Estimated by a model fitted to DFT

formula	method	remark	W_sep [J m-2]
Fm-3m rubidium hexachloroplatinate (111)/P63/mmc SrIn2P2(0001)	surrogate r2SCAN+rVV10	-	0.68
Pnnm ruthenium diarsenide (010)/F-43m TmNiSb(110)	surrogate r2SCAN+rVV10	-	1.92
lanthanum(001)/lithium chloride (110) (rock salt structure) stack	surrogate r2SCAN+rVV10	this method failed a lab check: a work of adhesion's change between two substrates	0.46
P63/mmc Co(0001) on P-31c Ti3O(10-11)	surrogate r2SCAN+rVV10	-	4.1